Machine-learning estimates, not calculations

monoclinic HfO2 [P21/c], I on O's site next to N on O's site by ML-HSE06 → binding energy (positive if they attract) (between neutral defects) 4.17 eV
Si2N2O [Cmc21], C on O's site next to Zr on Si's site by estimated HSE06 → binding energy (positive if they attract) (C_O(-2) + Zr_Si(0) → C_O–Zr_Si(-2)) 0.64 eV
MgO [Fm-3m], nearest-neighbor Cu_i–Re_Mg pair by estimated HSE06 → binding energy (positive if they attract) (Re_Mg(-1) + Cu_i(-1) → Re_Mg–Cu_i(-2)) 0.97 eV
CaF2 [Fm-3m], nearest-neighbor Si_F–Cu_Ca pair by surrogate HSE06 → binding energy (positive if they attract) (Cu_Ca(+1) + Si_F(+5) → Cu_Ca–Si_F(+6)) 0.95 eV
wurtzite GaN [P63mc], Cd on Ga's site next to La on Ga's site by ML-HSE06 → binding energy (positive if they attract) (Cd_Ga(0) + La_Ga(0) → Cd_Ga–La_Ga(0)) 0.33 eV
B3 AlAs, nearest-neighbor Mg_Al–Ag_Al pair by ML-predicted HSE06 → binding energy (positive if they attract) (Ag_Al(+1) + Mg_Al(-1) → Ag_Al–Mg_Al(0)) 0.37 eV
monoclinic ZrO2 [P2_1/c], nearest-neighbor In_Zr–F_O pair by ML-estimated HSE06 → binding energy (positive if they attract) (Fermi level at the conduction band's bottom) 0.75 eV
InGaZnO4 [P2/m], nearest-neighbor P_Zn–Nb_Zn pair, compositionally ordered alloy by ML-predicted HSE06 → binding energy (positive if they attract) (Fermi level at the conduction band's bottom) 0 eV
zinc-blende InP, nearest-neighbor Mn_i–Mo_In pair by estimated HSE06 → binding energy (positive if they attract) (Fermi level at the valence band's top) -0.97 eV
β-Ga2O3, nearest-neighbor Lu_Ga–Ga_O pair by ML-estimated HSE06 → binding energy (positive if they attract) (Ga_O(+5) + Lu_Ga(0) → Ga_O–Lu_Ga(+5)) 0.44 eV
β-Si3N4 [P6_3/m], nearest-neighbor Na_i–N_i pair by surrogate HSE06 → binding energy (positive if they attract) (N_i(0) + Na_i(+1) → N_i–Na_i(+1)) 0.52 eV
C [Fd-3m], nearest-neighbor Si_C–Bi_C pair by ML-estimated HSE06 → binding energy (positive if they attract) (Bi_C(0) + Si_C(0) → Bi_C–Si_C(0)) -1.35 eV
cubic Sc2O3 [Ia-3], Y on Sc's site next to interstitial Mn by surrogate HSE06 → binding energy (positive if they attract) (between neutral defects) 0.22 eV
anatase (TiO₂), K on the Ti site complexed with Ga on the Ti site by estimated HSE06 → binding energy (positive if they attract) (Ga_Ti(-1) + K_Ti(+1) → Ga_Ti–K_Ti(0)) 0.85 eV
2H-WS2 [P63/mmc], vacancy of S next to interstitial O by estimated HSE06 → binding energy (positive if they attract) (v_S(-1) + O_i(0) → v_S–O_i(-1)) 1.47 eV
zircon-type ZrSiO4, nearest-neighbor Sc_Si–Be_Si pair by ML-predicted HSE06 → binding energy (positive if they attract) (Fermi level at the valence band's top) 1 eV
wurtzite ZnO, nearest-neighbor Be_i–Na_Zn pair by ML-HSE06 → binding energy (positive if they attract) (between neutral defects) 4.11 eV
CuAu-I ordered InGaAs2 [P-4m2], Re on Ga's site next to Zn on Ga's site, an ordered alloy by ML-predicted HSE06 → binding energy (positive if they attract) (Re_Ga(+2) + Zn_Ga(-1) → Re_Ga–Zn_Ga(+1)) 0.49 eV
zinc-blende GaP [F-43m], vacancy of Ga next to interstitial Na by ML-HSE06 → binding energy (positive if they attract) (Fermi level at the conduction band's bottom) 2.01 eV
zinc-blende BN, nearest-neighbor La_B–C_N pair by ML-HSE06 → binding energy (positive if they attract) (Fermi level at the conduction band's bottom) -0.48 eV
Ge-I, nearest-neighbor Mn_i–Te_Ge pair by ML-estimated HSE06 → binding energy (positive if they attract) (Te_Ge(+2) + Mn_i(0) → Te_Ge–Mn_i(+2)) 0.16 eV
cubic Y2O3 [Ia-3], nearest-neighbor Co_i–P_Y pair by ML-estimated HSE06 → binding energy (positive if they attract) (Fermi level at the conduction band's bottom) 1.65 eV
2H-WSe2 [P6_3/mmc], nearest-neighbor Ga_W–Ga_W pair by estimated HSE06 → binding energy (positive if they attract) (Fermi level at the valence band's top) 0.76 eV
α-quartz GeO2 [P3121], Al on Ge's site next to interstitial Fe by ML-HSE06 → binding energy (positive if they attract) (Al_Ge(-1) + Fe_i(+1) → Al_Ge–Fe_i(0)) 1.11 eV
bixbyite In2O3 [Ia-3], Ca on In's site next to Se on O's site by ML-HSE06 → binding energy (positive if they attract) (Fermi level at mid-gap) 1.25 eV
α-quartz SiO2, nearest-neighbor Se_O–O_Si pair by surrogate HSE06 → binding energy (positive if they attract) (O_Si(0) + Se_O(0) → O_Si–Se_O(0)) 2.97 eV
corundum (Al2O3), nearest-neighbor Sn_Al–C_Al pair by ML-estimated HSE06 → binding energy (positive if they attract) (C_Al(+1) + Sn_Al(+1) → C_Al–Sn_Al(+2)) 0.37 eV
HfSiO4 [I4_1/amd], nearest-neighbor Ni_i–W_Hf pair by surrogate HSE06 → binding energy (positive if they attract) (between neutral defects) 0.89 eV
HfZrO4 [Pc], nearest-neighbor Se_O–C_O pair, compositionally ordered alloy by estimated HSE06 → binding energy (positive if they attract) (between neutral defects) 1.45 eV
A-La2O3, nearest-neighbor Si_La–Ba_La pair by estimated HSE06 → binding energy (positive if they attract) (Ba_La(0) + Si_La(+1) → Ba_La–Si_La(+1)) 0.64 eV
zinc-blende ZnSe, pair made of zinc-site boron and zinc-site antimony by estimated HSE06 → binding energy (positive if they attract) (B_Zn(+1) + Sb_Zn(+1) → B_Zn–Sb_Zn(+2)) -0.06 eV
zinc-blende CdTe [F-43m], P on Cd's site next to Ta on Cd's site by ML-estimated HSE06 → binding energy (positive if they attract) (P_Cd(-1) + Ta_Cd(+1) → P_Cd–Ta_Cd(0)) 0.5 eV